Estimates, from a fitted model

ML-estimated volume per atom [Å^3]
LaCu3Al7 (R-3c): 16.62
Ga3BrO3: 16.57
Ba5 C3 F7 K3 O9: 16.63
Cs3 S18 Ta5 Zr2: 26.4
As1 F6 H20 O4 S12 V20: 11.26
monoclinic Nb1.2Zr0.8Se (C2/m): 19.04
Fe1 Nb1 O6 Sn1: 11.30
TlGaNi3Se6: 20.9
I2 N4 Ni1 Se2: 24.3
H6 Mn1 N10 Rh1: 10.39
Mg1 O8 S2 Sr1: 12.35
monoclinic K3 O2 Pt1 (P2_1/c): 21.5
hexagonal Pd5 Yb1 (P6/mmm): 17.09
Co0.54Zn0.46Fe2O4: 10.60
As3 B1 Ba3: 32.0
triclinic Cs2H5C7Cl2FO3 (P-1): 15.24